Predictions of a model fitted to DFT for known or invented materials.

Q: What does ML-r²SCAN give for Mn and Pt on each other's sites in Mn2PtSi (space group P-62m) (charge: 0)?
A: The defect formation energy E_form of a closely spaced antisite pair is 0.90 eV.

Q: What does ML-r²SCAN give for Zr7Nb12Ga14CoGe2 (space group R-3m)?
A: The unscreened plasma frequency is 2.02 eV.

Q: What does ML-r²SCAN+rVV10 with HSE06 band edges give for the calcium sulfide (100)/cubic hafnium oxide (111) heterojunction?
A: The valence-band offset (CaS minus HfO2) is 1.92 eV.

Q: What does ML-r²SCAN+rVV10 give for RbHoCl4 (space group P-1, triclinic)?
A: The bulk modulus is 19.4 GPa.

Q: What does ML-r²SCAN give for a dilute solid solution of manganese in Sn (space group Fd-3m, cubic)?
A: The solution energy relative to the elemental solute is 1.18 eV.

Q: What does ML-G0W0 with spin-orbit coupling give for As2P2Se6 (space group R-3, rhombohedral)?
A: The estimated bandgap is 2.05 eV.

Q: What does ML-r²SCAN+rVV10 give for the (100) surface plane of TiGe15H64 (space group P1, triclinic)?
A: The specific surface energy is 0.06 J/m².

Task: estimate the ML-G0W0 with spin-orbit coupling result for GaSi5As4 (space group P4/nmm, tetragonal).
Answer: estimated bandgap 1.21 eV

Q: What does ML-HSE06 with spin–orbit coupling give for the interface of CdSe0.75Te0.25 with zinc telluride (substrate: MgTe(001)) (remark: this method failed a lab check)?
A: The valence-band offset (CdSe0.75Te0.25 minus ZnTe) is -0.46 eV.

Task: estimate the ML-r²SCAN, quasi-harmonic to first order result for LaNi4Ga8 (space group I4/mmm, tetragonal).
Answer: mean linear thermal expansion coefficient at 300 K from r2SCAN 15.8 10⁻⁶/K

Task: estimate the ML-r²SCAN+rVV10 with HSE06 band edges result for P6/mmm TaB2(10-11) on P212121 BeO2H2(001) (remark: this method failed a lab check).
Answer: ΦBn 2.15 eV

Task: estimate the ML-r²SCAN+rVV10 result for the (30-1) surface plane of Sr(XeF2)3(PF6)2 (space group C2/m, monoclinic).
Answer: specific surface energy 0.16 J/m²

Task: estimate the ML-r²SCAN+rVV10 result for Tl4SnBr6 (space group Pc).
Answer: electron band mass 0.70 m₀

Task: estimate the ML-r²SCAN result for W3Sn (space group P21/c, monoclinic).
Answer: heat of formation 0.21 eV/atom

Task: estimate the ML-r²SCAN result for a neutral oxygen-site vacancy (V_O) in La6BO6N3 (space group Cmcm, orthorhombic) (O-rich conditions).
Answer: energy of formation 5.81 eV

Q: What does ML-r²SCAN give for LuInF6 (space group Pmn21, orthorhombic) (remark: without LO-TO splitting)?
A: The top zone-centre optical mode is 576 1/cm.